Neural-network predictions for real and hypothetical materials:

Within ML-r2SCAN meta-GGA, a (10-1)-oriented surface of FrLiB2H6 (space group P2_1/c) (from the bulk band edges) is found to have a VBM depth below vacuum of 5.99 eV.
Within ML-r2SCAN meta-GGA, a (010)-oriented surface of RbBiO2 (space group Pbcn) (from the bulk band edges) is found to have a VBM depth below vacuum of 4.09 eV.
Within ML-r2SCAN meta-GGA, a (001)-oriented surface of K2Ac2Hf3O10 (space group I4/mmm) (from the bulk band edges) is found to have a VBM depth below vacuum of 4.35 eV.
Within ML-r2SCAN meta-GGA, a (100)-oriented surface of RhPS (space group P2_13) (from the bulk band edges) is found to have a VBM depth below vacuum of 5.90 eV.
Within ML-r2SCAN meta-GGA, a (010)-oriented surface of KSmO2 (space group C2/c) (from the bulk band edges) (remark: 4f levels left out) is found to have a VBM depth below vacuum of 3.77 eV.
A (110)-oriented surface of Na2SbO(OH)5 (space group P-1) (from the bulk band edges) was studied in ML-r2SCAN meta-GGA, where its VBM depth below vacuum equals 6.35 eV.
Within ML-r²SCAN+rVV10, the (101) surface of Ti2O3(SO4) (space group I4/mcm) (from the bulk band edges) is found to have a VBM depth below vacuum of 8.59 eV.
Within ML-r2SCAN meta-GGA, the (001) surface of Ba2BiAlSe5 (space group Pnma) (from the bulk band edges) is found to have a VBM depth below vacuum of 5.48 eV.
A (12-38)-oriented surface of Tm6SnS11 (space group R-3m) (from the bulk band edges) was studied in ML-HSE06 hybrid DFT (remark: 4f levels left out), where its VBM depth below vacuum equals 6.51 eV.
The (111) surface of Na2AgZrF8 (space group Cmmm) (from the bulk band edges) was studied in ML-r2SCAN meta-GGA, where its VBM depth below vacuum equals 7.60 eV.
Within ML-r2SCAN meta-GGA, a (100)-oriented surface of Ge3MoO8 (space group C2/m) (from the bulk band edges) is found to have a VBM depth below vacuum of 6.94 eV.
Within ML-r2SCAN meta-GGA, a (010)-oriented surface of Ga4SiO8 (space group C2/m) (from the bulk band edges) is found to have a VBM depth below vacuum of 7.05 eV.
A (013)-oriented surface of Ba3SiCl2 (space group Fddd) (from the bulk band edges) was studied in ML-r²SCAN+rVV10, where its VBM depth below vacuum equals 2.37 eV.
The (130) surface of Nb2Cu6Si14WO44 (space group Cmcm) (from the bulk band edges) was studied in ML-r2SCAN meta-GGA, where its VBM depth below vacuum equals 6.95 eV.
A (101)-oriented surface of Bi2In4Se9 (space group P2_1/m) (from the bulk band edges) was studied in ML-r²SCAN+rVV10, where its VBM depth below vacuum equals 5.30 eV.
Within ML-r2SCAN meta-GGA, a (031)-oriented surface of CaScBO4 (space group Pnma) (from the bulk band edges) is found to have a VBM depth below vacuum of 6.25 eV.
Within ML-HSE06 hybrid DFT, a (101)-oriented surface of PbDy2PdO5 (space group P4/mbm) (from the bulk band edges) (remark: 4f levels left out) is found to have a VBM depth below vacuum of 5.31 eV.
A (210)-oriented surface of SrCrRhO4 (space group Pnma) (from the bulk band edges) was studied in ML-r2SCAN meta-GGA, where its VBM depth below vacuum equals 4.35 eV.
A (001)-oriented surface of As6GeSe10 (space group P4/ncc) (from the bulk band edges) was studied in ML-HSE06 hybrid DFT, where its VBM depth below vacuum equals 5.41 eV.
A (01-1)-oriented surface of Y4AuTa11O36 (space group P-1) (from the bulk band edges) was studied in ML-HSE06 hybrid DFT, where its VBM depth below vacuum equals 8.06 eV.
Within ML-HSE06 hybrid DFT, a (10-1)-oriented surface of CN2S2Cl2 (space group P2_1/m) (from the bulk band edges) is found to have a VBM depth below vacuum of 7.08 eV.
Within ML-HSE06 hybrid DFT, a (102)-oriented surface of Cu2CdSiS4 (space group I-42m) (from the bulk band edges) is found to have a VBM depth below vacuum of 6.02 eV.
Within ML-HSE06 hybrid DFT, a (023)-oriented surface of Y2MnS4 (space group Cmc2_1) (from the bulk band edges) is found to have a VBM depth below vacuum of 6.20 eV.
Within ML-r²SCAN+U, a (010)-oriented surface of Ni5Mo2O10 (space group Cc) (from the bulk band edges) is found to have a VBM depth below vacuum of 5.45 eV.